Surrogate-model predictions

Formula  Functional  Work per unit area to separate the interface into two free surfaces [J/m2]
cubic LaPd3 (100) on a cubic La (100) substrate  ML-estimated r²SCAN+rVV10  3.45